A fitted model's guesses for known or invented materials:

* cubic Li2Se (110)/cubic LaAlO3 (110) stack: ML-r2SCAN+rVV10 with HSE06 band edges valence-band offset (Li2Se minus LaAlO3) 1.97 eV
* Fm-3m CaTe(100) on F-43m GaSb(110): ML-r2SCAN+rVV10 with HSE06 band edges valence-band offset (CaTe minus GaSb) -0.84 eV